Rough figures, taken from calculations and perturbed at random

* monoclinic ZrO2, single Sr atom replacing Zr with N on the O sublattice as its nearest neighbour: approximate HSE06 (remark: N_O–Sr_Zr(0) has rearranged away from the named sites; the host may rearrange around N_O–Sr_Zr(0)) distance of the 0/-1 level below the conduction band 3.13 eV
* monoclinic HfO2 in P21/c, Nb on the Hf site next to a Sc_Hf substitution: approximate HSE06 -1/-2 thermodynamic level (from VBM) 4.77 eV
* silicon, nearest-neighbor pair of antimony substituting for silicon and substitutional gold on the silicon sublattice: approximate HSE06 E(+1/0) − E_VBM 0.23 eV
* alpha-quartz SiO2 in P3221, C on Si's site next to Zr on Si's site: approximate HSE06 neutral-state association energy 0.71 eV
* Si2N2O, F_N bound to a nearest-neighbour N vacancy carrying total charge +3, orthorhombic: approximate r2SCAN (remark: r2SCAN's barrier changed by -0.31 eV from the smaller supercell to the larger, so it may not be converged in the cell's size; The guest and the vacancy have formal charges of one sign, so they may repel, and be kept together only by the definition; At the highest saddle the closed shell isn't the lowest electronic state) rate-limiting migration barrier (along [0 1 0]) 4.54 eV
* cubic BN, nearest-neighbor pair of a B vacancy and Mg at a B site: approximate HSE06 (remark: Mg_B–v_B(+1) can rearrange into a lower defect; the host may rearrange around Mg_B–v_B(+1); Mg_B–v_B can rearrange into a lower defect) fixed-charge binding energy for Mg_B(0) + v_B(+1) → Mg_B–v_B(+1) 1.56 eV
* SnO2 in P42/mnm, N in interstitial configuration [+1], rutile, unpaired electrons: 2: approximate HSE06 (remark: If the spin changes on the way, to 0 unpaired electrons, the barrier in r2SCAN could be as low as 1.06 eV; If the spin changes on the way, to 0 unpaired electrons, the barrier in HSE06 could be as low as 1.03 eV) hopping barrier for long-range diffusion (along [1 -1 0]) 1.91 eV
* bixbyite In2O3 in Ia-3, Si_In-O_i pair: approximate HSE06 pair binding energy for a Fermi level at the host's own trapped hole's level 0.22 eV
* zinc-blende GaP in F-43m, vacancy left by a missing Ga atom directly beside one Te atom in place of a host P atom: approximate HSE06 -1/-2 transition level relative to the CBM (downward) 1.18 eV
* SiC in F-43m, Ag migration by the interstitial mechanism, 3C, charge +1: approximate HSE06 migration enthalpy (in all three dimensions) 0.86 eV
* α-Al2O3, C on O's site next to N on O's site: approximate HSE06 binding energy (positive if they attract) (C_O(+1) + N_O(0) → C_O–N_O(+1)) 3.16 eV
* MoS2 in P63/mmc, Cl migration by the vacancy mechanism, bulk 2H, on S's site, paired with a vacancy of S, charge +1: approximate r2SCAN (remark: In r2SCAN, at the highest saddle, a mostly empty level lies below the host's valence edge, so the defect may not quite hold this charge there) migration barrier (within the (0 0 1) plane) 2.67 eV